Estimated by a model fitted to DFT

formula & space group & system & theory & remark & result \\
\hline
zinc-blende SiGe & - & nearest-neighbor pair of a manganese atom at an interstitial site and bismuth replacing a silicon atom, an ordered alloy & ML-estimated HSE06 & shallow levels aren't counted & transition level for +2/+1 relative to the VBM 0.48 eV \\
cubic Sc2O3 & Ia-3 & Si on O's site next to interstitial Co & ML-predicted HSE06 & shallow levels aren't counted & thermodynamic +8/+7 level above the valence band 1.51 eV \\
4H-SiC & - & Sn-on-Si substitution adjacent to a single N atom replacing Si & ML-estimated HSE06 & shallow levels aren't counted & E(+1/0) − E_VBM 1.93 eV \\
2H-MoS2 & P63/mmc & complex of C on the S site and Si in place of one S atom & estimated HSE06 & shallow levels aren't counted & position of the 0/-1 level above the VBM 0.87 eV \\